Properties predicted by machine learning (not first-principles results)

* LiYO2 [I-42d]: ML-r2SCAN, quasi-harmonic to first order r2SCAN-calculated average linear thermal expansivity at room temperature 8.3 10⁻⁶/K
* C8K8Ni3Pt [C2/m]: ML-r2SCAN, quasi-harmonic to first order r2SCAN-calculated average linear thermal expansivity at room temperature 18.2 10⁻⁶/K
* GaO2 [P21/c]: ML-r2SCAN, quasi-harmonic to first order r2SCAN-calculated average linear thermal expansivity at room temperature 6.2 10⁻⁶/K
* Be22Mo [Fd-3m]: ML-r2SCAN, quasi-harmonic to first order r2SCAN-calculated average linear thermal expansivity at room temperature 10.1 10⁻⁶/K
* ordered TiGe0.125Si0.875 [P-1]: ML-r2SCAN, quasi-harmonic to first order r2SCAN-calculated average linear thermal expansivity at room temperature 8.3 10⁻⁶/K
* B12Th5Zr5 [P-43m]: ML-r²SCAN αV/3 at room temperature 6.6 10⁻⁶/K
* C5Ge2 [Pna2_1]: ML-r2SCAN, quasi-harmonic to first order r2SCAN-calculated average linear thermal expansivity at room temperature 14.3 10⁻⁶/K
* LiSbY [P2_1/m]: ML-r2SCAN, quasi-harmonic to first order r2SCAN-calculated average linear thermal expansivity at room temperature 15.1 10⁻⁶/K